Estimated by a model fitted to DFT

V2AlC(0001) on a CuS(0001) substrate by ML-r2SCAN+rVV10 → work of separation 4.7 J/m²
Ba4Ta2O9(0001) on an AlN(0001)A substrate by ML-r2SCAN+rVV10 → work of separation 1.5 J/m²
Ta3N5(110) on a ZnGeP2(100) substrate by ML-r2SCAN+rVV10 → work of separation 1.1 J/m²
Ru(0001) on SiC(10−10) (4H structure) by ML-r2SCAN+rVV10 (remark: this method failed its lab check) → work of separation 3.6 J/m²
BaSnO3(110) on a Ca2SnO4(010) substrate by ML-r2SCAN+rVV10 → work of separation 1.9 J/m²
P-421c Pd4S(001) on Fm-3m LaTe(100) by ML-r2SCAN+rVV10 → work of separation 2.6 J/m²
TaN(11-20) (P-62m) on an AgBr(100) substrate by ML-r2SCAN+rVV10 (remark: this method failed a lab check: work of separation) → work of separation 0.6 J/m²
AuSn4(110) on a RuSi(100) substrate by ML-r2SCAN+rVV10 (remark: this method failed a lab check: work of separation) → work of separation 2.3 J/m²
SiTe2(0001) on a trigonal La2O3(0001) substrate by ML-r2SCAN+rVV10 (remark: this method failed a lab check: work of separation) → work of separation 0.5 J/m²
YOF(01-12) on a WS2(0001) substrate by ML-r2SCAN+rVV10 → work of separation 0.3 J/m²
NbIr(110) on an In(110) substrate by ML-r2SCAN+rVV10 → work of separation 3 J/m²
monoclinic MoO2(10-1) on a CuBSe2(110) substrate by ML-r2SCAN+rVV10 (remark: this method failed a lab check: work of separation) → work of separation 1.4 J/m²
PtS2(0001) on a trigonal La2O3(01-11) substrate by ML-r2SCAN+rVV10 → work of separation 0.5 J/m²
Fm-3m Ag(111) on P63/m Si3N4(0001) by ML-r2SCAN+rVV10 (remark: this method failed a lab check: work of separation) → work of separation 1.5 J/m²
Ru4Si3(001) on a Bi2GeO5(110) substrate by ML-r2SCAN+rVV10 (remark: this method failed a lab check: work of separation) → work of separation 1.8 J/m²
Ca(100) on a Ga(111) substrate by ML-r2SCAN+rVV10 → work of separation 2.1 J/m²
I4/mmm In(001) on Pm-3m NbO(100) by ML-r2SCAN+rVV10 → work of separation 2.4 J/m²
Na2Se(110) on a Lu2Si2O7(010) substrate by ML-r2SCAN+rVV10 → work of separation 1.2 J/m²
Fd-3m YNi2(111) on Fm-3m LiI(100) by ML-r2SCAN+rVV10 (remark: this method failed a lab check: work of separation) → work of separation 1 J/m²
Nb2B3(010) on a Cr3Si(100) substrate by ML-r2SCAN+rVV10 → work of separation 5.5 J/m²
Sb(0001) on a NaI(100) substrate by ML-r2SCAN+rVV10 (remark: this method failed a lab check: work of separation) → work of separation 0.2 J/m²
BaSO4(100)/Au(001) interface by ML-r2SCAN+rVV10 (remark: this method failed a lab check: a work of adhesion's change between two substrates) → work of separation 0.4 J/m²
GaAs(111)B on a La4O4Se3(100) substrate by ML-r2SCAN+rVV10 → work of separation 0.7 J/m²
Cu3AsS4(110) on a 4H SiC(10-10) substrate by ML-r2SCAN+rVV10 → work of separation 2.2 J/m²
CaPdF6(01-12) on an AlGa3N4(010) [wurtzite (11-20)] substrate by ML-r2SCAN+rVV10 → work of separation 1.4 J/m²
ScGe(111) on a ZnSnF6(01-12) substrate by ML-r2SCAN+rVV10 (remark: this method failed a lab check: work of separation) → work of separation 1.1 J/m²
Pd7Se4(010) on a RhF3(01-12) substrate by ML-r2SCAN+rVV10 (remark: this method failed a lab check: work of separation) → work of separation 1.4 J/m²
Mg(10-11) on an Au(110) substrate by ML-r2SCAN+rVV10 → work of separation 2.8 J/m²
Cu2O(111)/Ag(001) interface by ML-r2SCAN+rVV10 (remark: this method failed a lab check: a work of adhesion's change between two substrates) → work of separation 1.7 J/m²
Im-3m K(111) on I-42m V3S(110) by ML-r2SCAN+rVV10 → work of separation 0.8 J/m²
SnO2(101) on a CaMg2Sb2(10-11) substrate by ML-r2SCAN+rVV10 → work of separation 1.4 J/m²
BiInO3(010) on a Ca2SnO4(010) substrate by ML-r2SCAN+rVV10 → work of separation 1.7 J/m²